# Surrogate-model predictions for materials that may not exist

Q: What does ML-r2SCAN meta-GGA give for crystalline Mo3Mn deposited on Al2O3 (remark: a learned potential made the glass)?
A: The rigid work of separation is 2.3 J/m^2.

Task: estimate the ML-RPBE result for a Ba5Ga6O14(110) slab (#36).
Answer: CO adsorption energy (RPBE) -0.4 eV

Task: estimate the ML-HSE06 hybrid DFT result for a Sr2MgC6O6N6(11-20) slab (#148) (from the bulk band edges).
Answer: valence band maximum below the vacuum level 7.0 eV

Q: What does ML-r2SCAN meta-GGA give for Ge0.9Sr0.1O1.9 glass (remark: a learned potential made the glass)?
A: The energy of formation is -2.2 eV atom⁻¹.

Task: estimate the ML-r²SCAN+rVV10 result for trigonal SiO2(01-11) with a Zr3GeO8(101) overlayer (remark: this method failed a lab check).
Answer: work of separation (WoS) 2.5 J/m^2

Task: estimate the ML-HSE06 + SOC result for the junction between AlSb0.25As0.75 and InAs on InAs(001) (remark: this method failed a lab check).
Answer: electron barrier from AlAs0.75Sb0.25 into InAs -0.9 eV

Task: estimate the ML-r2SCAN meta-GGA result for YCuS2 (I-42d).
Answer: estimated energy gap 1.7 eV

Q: What does ML-r²SCAN+rVV10 give for HfSe2 monolayer in contact with TiSe2?
A: The unrelaxed W_sep is 0.3 J/m^2.

Task: estimate the ML-HSE06 on a learned potential's paths result for K vacancy (Va_K) diffusion in K3Er(SO4)3 (#7) (ion charge: 2, path: the easiest).
Answer: migration barrier 0.7 eV

Q: What does ML-r2SCAN meta-GGA give for a HfGa(10-11) slab (#174)?
A: The specific surface energy is 1.9 J/m^2.

Task: estimate the ML-r²SCAN+rVV10 result for CsK2I3 (P-3m1).
Answer: conduction-band effective mass 0.4 m_e

Q: What does ML-r2SCAN meta-GGA give for a dilute solid solution of manganese in Sn (tin) (#227)?
A: The heat of solution ΔH_sol from the pure element is 1.2 eV.

Q: What does an ML model of a learned potential give for Ge16S67Sb9Se8 glass?
A: The density (d) is 2.9 g/cm³.

Task: estimate the ML-r2SCAN meta-GGA result for Y10Mg4PtAu (#1).
Answer: plasma frequency ω_p 1.5 eV

Task: estimate the ML-TASK result for LiSr2IrO6 (#36).
Answer: estimated energy gap 0.3 eV

Q: What does ML-r2SCAN meta-GGA give for TlOs(PO4)2 (#147)?
A: The effective mass of a hole (m*_h) is 5 m_e.

Task: estimate the ML-r²SCAN with HSE06 band edges result for a Fe-for-Ge substitution in CaGe4O9 (#5) (remark: further charges may be stable).
Answer: (+1/0) donor level above the valence band 1.8 eV

Q: What does ML-r2SCAN meta-GGA give for a HfMg2Al6(023) slab (#63)?
A: The specific surface energy is 1.1 J/m^2.

Q: What does an ML model of the study of adsorption in HSE06+D4 (starting from r²SCAN's structures) give for a SrRu2P2C(001) slab (#123)?
A: The Cl adsorption energy (HSE06+D4) is -2.4 eV.

Task: estimate the ML-r2SCAN meta-GGA result for Mg3N2 (magnesium nitride) (#148).
Answer: shear modulus 71 GPa

Q: What does ML-r²SCAN+rVV10 give for As17La38Te45 glass (remark: a learned potential made the glass)?
A: The formation energy E_f is -1.3 eV atom⁻¹.

Q: What does an ML model of a dielectric-dependent hybrid + SOC give for the junction between β-Ga0.5Al1.5O3 and β-In0.5Al0.5GaO3 on β-Al1.25Ga0.75O3(001) (remark: this method failed a lab check)?
A: The hole barrier from β-Al1.5Ga0.5O3 into β-Al0.5In0.5GaO3 is -0.6 eV.

Q: What does ML-r²SCAN with HSE06 band edges give for HfGa3/GaAs(100) (remark: this method failed a lab check)?
A: The n-type SBH is 0.6 eV.

Q: What does ML-r2SCAN meta-GGA give for a neutral vacant K site in K3Rh2IrSe6 (#12) (μ_K at the K-rich limit)?
A: The formation enthalpy is 2.3 eV.